Properties predicted by machine learning for possibly hypothetical materials

Hf7W(P2O7)8 in P1 was studied in ML-HSE06 hybrid DFT, where its optical permittivity ε_opt equals 2.63.
tetragonal HfOSe in P4/nmm was studied in ML-r2SCAN meta-GGA, where its optical permittivity ε_opt equals 9.1.
Within ML-HSE06 hybrid DFT, Zr(CO3)2 in P42/nmc is found to have an optical permittivity ε_opt of 3.05.
LT-Mo2ZrO8 was studied in ML-r2SCAN meta-GGA, where its optical permittivity ε_opt equals 3.56.
Within ML-r²SCAN+U and HSE06, monoclinic Na6Ca2Hf2MnO10 in P21/m is found to have an optical permittivity ε_opt of 3.17.
Within ML-r2SCAN meta-GGA, CaYAgSe2S in Cmcm is found to have an optical permittivity ε_opt of 6.87.
monoclinic Na3Ga2RhO6 in C2/m was studied in ML-HSE06 hybrid DFT, where its optical permittivity ε_opt equals 3.71.
Mg2CdS3 in Fdd2 was studied in ML-r2SCAN meta-GGA, where its optical permittivity ε_opt equals 4.28.
Within ML-HSE06 hybrid DFT, triclinic La4Sb2O9 in P1 is found to have an optical permittivity ε_opt of 3.77.
Within ML-HSE06 hybrid DFT, hexagonal Sm3LiThS7 in P63 is found to have an optical permittivity ε_opt of 6.26.
monoclinic Cu5Al3F24 in C2/m was studied in ML-HSE06 hybrid DFT, where its optical permittivity ε_opt equals 2.93.
Within ML-r²SCAN0, Ba3In4O9 in P-421m is found to have an optical permittivity ε_opt of 3.69.
orthorhombic Sr5CuCo2O8H2 in Fmm2 was studied in ML-r2SCAN meta-GGA, where its optical permittivity ε_opt equals 4.75.
triclinic MgSnS4O6 in P-1 was studied in ML-HSE06 hybrid DFT, where its optical permittivity ε_opt equals 3.50.
Rb9Ti3Nb2Cl2O28 in I-42m was studied in ML-r2SCAN meta-GGA, where its electronic contribution to the dielectric constant from r2SCAN equals 2.90.
Within ML-r2SCAN meta-GGA, triclinic CaGd4Cd8S6O9 in P-1 is found to have an optical permittivity ε_opt of 5.46.